To the reader: each result here is what a machine-learned model estimates the named functional would give, not a calculation or measurement. Some random noise has been added.

When a single Sn atom replacing Ge at the interface of amorphous Al₂Si₂O₇ on Ge(001) (remark: an idealized interface; a learned potential made the glass) is treated with ML-estimated DFT-r2SCAN, the interface segregation energy is -0.64 eV.
Checked the ML-estimated DFT-r2SCAN relaxed work of separation for Sr-terminated cubic perovskite-type SrVO₃(001) covered first with 8.2 atoms of S per square nanometre and then with Ga(010) (remark: not checked against measurements) and got 0.7 J m-2.
In this work, the interstitial detachment energy (cost of moving the added interstitial far from the cluster, all species neutral) for an interstitial Nb atom trapped by a vacant site bordered by one P in substitutional positions in diamond cubic Si at the ML-estimated DFT-HSE06 level is 3.2 eV.
Evaluating the bulk-to-interface segregation energy for interstitial H where Mo₃Ge meets SiGe(110) (remark: an idealized interface) with ML-estimated DFT-r2SCAN gives -1.56 eV.
Here the interfacial segregation energy for the amorphous Sc₀.₆La₀.₄O₁.₅/Si(001) interface with Ge on a host lattice site (remark: an idealized interface; a learned potential made the glass) is given by ML-estimated DFT-r2SCAN as -0.3 eV.
Using ML-estimated DFT-HSE06, we find that the pair binding energy (isolated defects minus complex) for neutral pair from neutral constituents for the N_As-Moᵢ complex in zinc-blende BAs is 2.4 eV.
Property: relaxed work of separation; system: Ru(0001)/HfO₂(-111) (baddeleyite type) with Zr at an areal density of 6.9 nm^-2 between film and substrate (remark: this method failed a lab check: a work of adhesion's change between two substrates); ML-estimated r2SCAN+rVV10 value: 2.0 J m-2.
Based on ML-estimated DFT-r2SCAN, the interfacial work of separation (both surfaces relaxed, impurity retained by the one that binds it more strongly) for Mo(110) on Mo-terminated cubic perovskite-type SrMoO₃(001) with 12.7 atoms of S per square nanometre where the two meet (remark: not checked against measurements) is estimated at about 1.3 J m-2.
If you need the interface segregation energy (lowest-energy interface site minus semiconductor bulk site) for substitutional Se at an interface site in the Cd (hcp)/Si(111) stack (remark: an idealized interface), ML-estimated DFT-r2SCAN gives -1.9 eV.
